Machine-learning estimates, not calculations

formula  functional  work of separation [J/m²]
Ni2In3 (01-11)/NbRu (101) junction  ML-predicted r2SCAN+rVV10  3.04